Calculated results with some random noise added

{"formula": "m-HfO₂", "case": "Si_Hf-v_Hf", "xc": "approximate HSE06", "remark": "Si_Hf–v_Hf(-4) may not be converged; Si_Hf–v_Hf can rearrange into a lower defect", "(-3/-4) thermodynamic transition level above the valence band edge [eV]": 2.07}